Machine-learning estimates, not calculations

Q: What does estimated hybrid DFT (HSE06) give for a vacancy of Si next to a vacancy of Si in ZrSiO4 (I41/amd) (remark: shallow levels aren't counted)?
A: The transition level above valence band (0/-1) is 2.32 eV.

Q: What does surrogate hybrid DFT (HSE06) give for C on La's site next to Si on La's site in hexagonal La2O3 (P-3m1)?
A: The binding energy (positive if they attract) (C_La(-3) + Si_La(+1) → C_La–Si_La(-2)) is 1.11 eV.

Task: estimate the estimated hybrid DFT (HSE06) result for the Ag$_{Si}$-Cu$_{i}$ complex in Si.
Answer: binding energy (positive if they attract) (Ag_Si(-1) + Cu_i(0) → Ag_Si–Cu_i(-1)) 1.27 eV

Q: What does ML-hybrid DFT (HSE06) give for the Sn$_{Hf}$-Fe$_{i}$ complex in baddeleyite-type HfO$_{2}$?
A: The binding energy (positive if they attract) (between neutral defects) is 0.24 eV.

Task: estimate the ML-predicted hybrid DFT (HSE06) result for the N$_{O}$-Se$_{O}$ complex in MgO.
Answer: binding energy (positive if they attract) (between neutral defects) 0.37 eV

Q: What does ML-predicted hybrid DFT (HSE06) give for the Ag$_{Al}$-Cd$_{Al}$ complex in AlN (remark: shallow levels aren't counted)?
A: The transition level above valence band (0/-1) is 0.98 eV.

Q: What does ML-hybrid DFT (HSE06) give for the Nb$_{Hf}$-Y$_{Hf}$ complex in HfSiO$_{4}$ (I4$_{1}$/amd, No. 141)?
A: The binding energy (positive if they attract) (Nb_Hf(-1) + Y_Hf(-1) → Nb_Hf–Y_Hf(-2)) is -0.26 eV.

Q: What does estimated hybrid DFT (HSE06) give for the La$_{Si}$-V$_{O}$ complex in sinoite (Si$_{2}$N$_{2}$O)?
A: The binding energy (positive if they attract) (La_Si(-1) + v_O(-1) → La_Si–v_O(-2)) is 0.82 eV.

Q: What does ML-predicted hybrid DFT (HSE06) give for C on O's site next to interstitial Be in beta-Ga2O3 (C2/m)?
A: The binding energy (positive if they attract) (between neutral defects) is 3.52 eV.

Q: What does ML-hybrid DFT (HSE06) give for Se on N's site next to interstitial H in wurtzite GaN (P63mc)?
A: The binding energy (positive if they attract) (Se_N(+1) + H_i(+1) → Se_N–H_i(+2)) is -0.51 eV.

Q: What does ML-predicted hybrid DFT (HSE06) give for Be on B's site next to interstitial Mn in cubic BAs (F-43m)?
A: The binding energy (positive if they attract) (Be_B(-1) + Mn_i(0) → Be_B–Mn_i(-1)) is 0.27 eV.

Task: estimate the surrogate hybrid DFT (HSE06) result for the Sr$_{Zr}$-Be$_{i}$ complex in monoclinic ZrO$_{2}$.
Answer: binding energy (positive if they attract) (between neutral defects) 7.14 eV

Q: What does surrogate hybrid DFT (HSE06) give for the Sn$_{Al}$-Y$_{Al}$ complex in sapphire (Al$_{2}$O$_{3}$) (remark: shallow levels aren't counted)?
A: The transition level above valence band (+1/-1) is 5.73 eV.

Q: What does ML-predicted hybrid DFT (HSE06) give for Nb on C's site next to interstitial Cl in 4H-SiC (P63mc)?
A: The binding energy (positive if they attract) (Nb_C(0) + Cl_i(+1) → Nb_C–Cl_i(+1)) is 1.03 eV.

Task: estimate the ML-hybrid DFT (HSE06) result for the Be$_{Ga}$-Na$_{In}$ complex in CuAu-I ordered GaInAs$_{2}$ (P$\bar{4}$m2, No. 115) (atomically ordered alloy) (remark: shallow levels aren't counted).
Answer: transition level below conduction band (0/-1) 0.52 eV

Task: estimate the ML-DFT (r2SCAN) result for Co migration by the interstitial mechanism in AlAs (F-43m) (zinc-blende, charge +1).
Answer: migration barrier 0.61 eV

Q: What does estimated hybrid DFT (HSE06) give for Be on Ga's site next to Ca on Ga's site in zinc-blende GaP (F-43m)?
A: The binding energy (positive if they attract) (between neutral defects) is 0.28 eV.

Task: estimate the ML-estimated hybrid DFT (HSE06) result for the Ti$_{Sn}$-Cr$_{i}$ complex in alpha-SnO.
Answer: binding energy (positive if they attract) (Ti_Sn(0) + Cr_i(+1) → Ti_Sn–Cr_i(+1)) 0.24 eV

Task: estimate the surrogate hybrid DFT (HSE06) result for the C$_{O}$-Sb$_{Zn}$ complex in ZnO (remark: shallow levels aren't counted).
Answer: transition level below conduction band (+1/0) 0.39 eV

Task: estimate the ML-hybrid DFT (HSE06) result for Cd migration by the interstitial mechanism in YOF (R-3m) (rhombohedral, charge +2).
Answer: migration barrier 1.64 eV

Task: estimate the estimated hybrid DFT (HSE06) result for the Na$_{B}$-P$_{N}$ complex in h-BN (P6$_{3}$/mmc, No. 194).
Answer: binding energy (positive if they attract) (between neutral defects) 3.04 eV

Q: What does ML-hybrid DFT (HSE06) give for the Au$_{Ge}$-Sb$_{Si}$ complex in zincblende SiGe (atomically ordered alloy)?
A: The binding energy (positive if they attract) (Fermi level at the conduction band's bottom) is 1.07 eV.

Q: What does ML-predicted hybrid DFT (HSE06) give for the C$_{F}$-Ni$_{i}$ complex in fluorite CaF$_{2}$?
A: The binding energy (positive if they attract) (C_F(+1) + Ni_i(+1) → C_F–Ni_i(+2)) is 1.36 eV.

Task: estimate the surrogate DFT (r2SCAN) result for O hopping between interstitial positions in C54 TiSi$_{2}$.
Answer: migration barrier 0.96 eV